| Crystal | Functional | Remark | Hole barrier from the first layer into the second [eV] |
|---|---|---|---|
| In$_{0.5625}$Ga$_{0.4375}$As$_{0.0625}$P$_{0.9375}$–Ge$_{0.84375}$Si$_{0.15625}$ heterointerface, strained to Ge (110) | ML-HSE06+SOC | this method failed a lab check | -0.81 |
| In0.5625Al0.125Ga0.3125P/In0.1875Al0.8125As0.375P0.3125Sb0.3125 on GaAs0.5625Sb0.4375(001) | ML-HSE06+SOC | this method failed a lab check | -0.29 |
| In0.25Al0.75As0.25Sb0.75/AlAs0.5Sb0.5 on GaSb(001) | ML-HSE06+SOC | this method failed a lab check | 0.18 |
| MgS0.4375Se0.5625/Hg0.1875Zn0.8125S0.0625Te0.9375 on GaAs(001) | ML-HSE06+SOC | this method failed a lab check | -2.28 |
| Al$_{0.5}$Ga$_{0.5}$As$_{0.3125}$Sb$_{0.6875}$–Ga$_{0.5625}$In$_{0.4375}$As heterointerface, strained to In$_{0.25}$Ga$_{0.75}$As (110) | ML-HSE06+SOC | this method failed a lab check | 0.47 |
| Al$_{0.75}$Ga$_{0.25}$As$_{0.25}$Sb$_{0.75}$–Ga$_{0.3125}$In$_{0.6875}$As heterointerface, strained to InAs (001) | ML-HSE06+SOC | this method failed a lab check | 0.10 |
| Ge$_{0.875}$Si$_{0.125}$–Hg$_{0.125}$Zn$_{0.125}$Mg$_{0.75}$S heterointerface, strained to Ge (110) | ML-HSE06+SOC | this method failed a lab check | 2.45 |
| Sn$_{0.125}$Ge$_{0.875}$–Ge$_{0.71875}$Si$_{0.28125}$ heterointerface, strained to Ge$_{0.875}$Sn$_{0.125}$ (001) | ML-HSE06+SOC | this method failed a lab check | 0.17 |
| Ge$_{0.4375}$Si$_{0.5625}$–Ge$_{0.5}$Si$_{0.5}$ heterointerface, strained to Si$_{0.5}$Ge$_{0.5}$ (001) | ML-HSE06+SOC | this method failed a lab check | -0.04 |
| GaSb$_{0.1875}$As$_{0.8125}$–Ga$_{0.8125}$In$_{0.1875}$As heterointerface, strained to GaAs (001) | ML-HSE06+SOC | this method failed a lab check | 0.22 |
| Cd$_{0.625}$Zn$_{0.375}$Se–In$_{0.1875}$Al$_{0.625}$Ga$_{0.1875}$As$_{0.4375}$Sb$_{0.5625}$ heterointerface, strained to InP (001) | ML-HSE06+SOC | this method failed a lab check | -1.15 |
| GaP$_{0.375}$As$_{0.625}$–AlAs$_{0.3125}$P$_{0.5}$Sb$_{0.1875}$ heterointerface, strained to GaAs (110) | ML-HSE06+SOC | this method failed a lab check | 0.28 |
| In0.375Ga0.625As/In0.8125Al0.125Ga0.0625As0.0625P0.9375 on GaAs0.75Sb0.25(110) | ML-HSE06+SOC | this method failed a lab check | 0.50 |
| MgSe–In$_{0.375}$Al$_{0.625}$As$_{0.5}$Sb$_{0.5}$ heterointerface, strained to GaSb (001) | ML-HSE06+SOC | this method failed a lab check | -1.90 |
| MgTe$_{0.625}$Se$_{0.375}$–Cd$_{0.75}$Mg$_{0.25}$Se$_{0.9375}$Te$_{0.0625}$ heterointerface, strained to GaAs (001) | ML-HSE06+SOC | this method failed a lab check | 0.29 |
| In$_{0.5625}$Al$_{0.0625}$Ga$_{0.375}$P–In$_{0.1875}$Ga$_{0.8125}$As$_{0.625}$P$_{0.375}$ heterointerface, strained to Al$_{0.5}$Ga$_{0.5}$P (001) | ML-HSE06+SOC | this method failed a lab check | -0.37 |